Estimated by a model fitted to DFT

Calculations on MoP(10-11) [P-6m2]/KSnAs(10-10) [P6_3mc] with ML-r²SCAN+rVV10 (remark: this method failed a lab check: work of separation) yield an ideal work of separation (W_sep) of 1.32 J/m2.

Calculations on YIr2(100) [Fd-3m]/AuSn(0001) [P6_3/mmc] with ML-r²SCAN+rVV10 yield an ideal work of separation (W_sep) of 3.29 J/m2.

With ML-r²SCAN+rVV10, we obtain for P4/nmm SnO(001) on Fm-3m MnO(100) an ideal work of separation (W_sep) of 0.5 J/m2.

Calculations on Pb(111) on top of SrSnO3(001) with ML-r²SCAN+rVV10 (remark: this method failed a lab check: a work of adhesion's change between two substrates) yield a separation work of 0.91 J/m2.

With ML-r²SCAN+rVV10, we obtain for Pm-3m VIr3(100) on Pn-3m Cu2O(110) (remark: this method failed a lab check: work of separation) an ideal work of separation (W_sep) of 3.27 J/m2.

Calculations on Pm-3m ScAl3(100) on Pm-3m BaMoO3(100) with ML-r²SCAN+rVV10 yield an ideal work of separation (W_sep) of 2.85 J/m2.

Calculations on TaNi2(110) [I4/mmm]/CdCl2(0001) [R-3m] with ML-r²SCAN+rVV10 (remark: this method failed a lab check: work of separation) yield an ideal work of separation (W_sep) of 0.37 J/m2.

With ML-r²SCAN+rVV10, we obtain for In(101) on top of RuO2(100) (remark: this method has passed no lab check, and failed one on pairs that react) a separation work of 1.64 J/m2.

With ML-r²SCAN+rVV10, we obtain for Ti(10-10) [P6_3/mmc]/TiGa3(101) [I4/mmm] an ideal work of separation (W_sep) of 4.17 J/m2.

Calculations on Pm-3m SrMg(111) on R-3m CdCl2(0001) with ML-r²SCAN+rVV10 (remark: this method failed a lab check: work of separation) yield an ideal work of separation (W_sep) of 0.49 J/m2.

Calculations on Ba2In2O5(100) [Ima2]/SiSe2(010) [Ibam] with ML-r²SCAN+rVV10 yield an ideal work of separation (W_sep) of 1.44 J/m2.

With ML-r²SCAN+rVV10, we obtain for R-3m Bi4Se3(0001) on Pm-3m TiRe(100) an ideal work of separation (W_sep) of 2.73 J/m2.